Estimated by a model fitted to DFT

- orthorhombic MoGe₂(001)/rhombohedral CuInO₂(011̄2) interface: estimated r2SCAN+rVV10 (remark: this method failed a lab check: work of separation) work of separation 2.14 J/m²
- Fm-3m NdSe(100) on P-4m2 HgCdTe2(001) [zincblende (100)]: estimated r2SCAN+rVV10 (remark: this method failed a lab check: work of separation) work of separation 0.91 J/m²
- NaCl-type GdSb(100)/hexagonal Pm(0001) interface: estimated r2SCAN+rVV10 work of separation 2.26 J/m²
- bct In(110)/tetragonal VNi₃(101) interface: estimated r2SCAN+rVV10 work of separation 3.41 J/m²